Rough figures, taken from calculations and perturbed at random.

This section concerns titanium incorporated on the aluminum sublattice complexed with yttrium incorporated on the aluminum sublattice (Ti_{Al}–Y_{Al}) in alpha-aluminum oxide, whose E_bind for Ti_{Al}⁰ + Y_{Al}⁰ → (Ti_{Al}-Y_{Al})⁰ (isolated defects minus complex) in approximate DFT (r2SCAN) is 0.0 eV.
The approximate DFT (r2SCAN) number for the solute partitioning energy from silicon into GaP of the H interstitial at the interface between GaP and the Si(001) substrate (1.69×10¹⁴ per cm²) is about 0.46 eV.
The entry for the F interstitial at the interface between Si0.5Ge0.5 and the Si(110) substrate (0.6×10¹⁴ per cm²) (remark: the alloy is an ordered stand-in) records the approximate DFT (r2SCAN) energy of segregation to the interface from within Si0.5Ge0.5 as 0.05 eV.
Estimated E_bind for B_{Si}⁻¹ + P_{Si}⁻¹ → (B_{Si}-P_{Si})⁻² (isolated defects minus complex) for boron incorporated on the silicon sublattice complexed with phosphorus incorporated on the silicon sublattice (B_{Si}–P_{Si}) in sinoite (disilicon dinitride oxide) (approximate hybrid DFT (HSE06)): about -0.08 eV.
Our approximate hybrid DFT (HSE06) estimate of the E_bind for C_{O}⁺⁶ + Y_{Al}⁰ → (C_{O}-Y_{Al})⁺⁶ (isolated defects minus complex) for carbon incorporated on the oxygen sublattice complexed with yttrium incorporated on the aluminum sublattice (C_{O}–Y_{Al}) in sapphire (aluminum oxide) (remark: C_O–Y_Al(+6) may not be converged; the host may rearrange around C_O–Y_Al(+6); C_O(+6) may not be converged) is about 1.18 eV.
Method: approximate DFT (r2SCAN); property: solute partitioning energy from silicon into Si0.5Ge0.5; structure: thallium substituted for germanium or silicon at the interface of Si0.5Ge0.5 grown on Si(001) (1.69×10¹⁴ per cm²) (remark: the alloy is an ordered stand-in); value: -0.26 eV.
When substitutional Be on the Al or Ga site at the Al0.5Ga0.5As/GaAs(001) heterointerface (1.56×10¹⁴ per cm²) is treated with approximate hybrid DFT (HSE06), the energy of segregation to the interface from within Al0.5Ga0.5As is -0.18 eV.
Turning to PtSSe/PtSe2 bilayer, the approximate r2SCAN+rVV10 with HSE06 band edges band offset CBM(PtSSe) − CBM(PtSe2) amounts to about -0.10 eV.
[approximate hybrid DFT (HSE06)] The (+1/0) level's depth below the conduction band minimum for O on As's site in zinc-blende AlAs (F-43m) is about 0.69 eV.
In the approximate HSE06+SOC description of MgS1−xTex (x = 0.125)/Cd0.875Mg0.125S0.8125Te0.1875 grown on InP(001), the band offset CBM(Cd0.875Mg0.125S0.8125Te0.1875) − CBM(MgS0.875Te0.125) is -1.12 eV.
